Estimates, from a fitted model

Each compound, then its ML-estimated Young's modulus [gigapascals]
Mg0.99Fe0.01B2 280
K2GeH2Si3O10 75
Lu5InS9 80
Cs4Ir2O15Ta4 120
Ti0.05Hf0.95C0.97 (Fm-3m) 440
Be3Bi2 (P-3m1) 69
SrSnSe3 50
Cr0.5Se0.5O0.97 120
Al(FeSi)2 260
Yb0.6Ce0.4O1.9 200
HfNbTaNiOC5 310
Tb0.75Y0.25N 280
TiLi 44
HfTi2Te4Se2 50
VCrB 430
Fe2.7Al1.3N0.86 240
Rh3C 240
BaCu2As4 67
Sc4Sn3 110
Al2V2C3N (Fm-3m) 380
TiFeNi 180
Zr2V3Si4N 290
Ga1.42Sb0.58Te3 40
Ho2Tl6Pt 65